Estimates for ideal, clean interfaces

## LaOBr(001) (P4/nmm) with a ZnIn2Se4(100) (I-4) overlayer
ML-predicted r²SCAN+rVV10 results
work of separation W_sep: 0.21 J m-2

## SrS(100) (Fm-3m) with a Nb4N5(100) (I4/m) overlayer
ML-predicted r²SCAN+rVV10 results
remark: this method failed a lab check: work of separation
work of separation W_sep: 1.02 J m-2

## Ba2ZnO3(001) (C2/c) with a SiTe2(0001) (P-3m1) overlayer
ML-predicted r²SCAN+rVV10 results
remark: this method failed a lab check: work of separation
work of separation W_sep: 0.44 J m-2

## NiMnSb(100) (F-43m) with a Ti3Al(0001) (P6_3/mmc) overlayer
ML-predicted r²SCAN+rVV10 results
work of separation W_sep: 3.76 J m-2